Q: What does ML-r2SCAN+rVV10 give for a (112̄3)-oriented surface of ZrHfO₃ (zirconium hafnium oxide) (space group R3̄)?
A: The VBM depth below vacuum is 3.50 eV.

Q: What does ML-r2SCAN+rVV10 give for the (113) Mg₅Cd₇Te₄P₈ surface (space group Pmmm)?
A: The surface energy σ is 0.64 J/m2.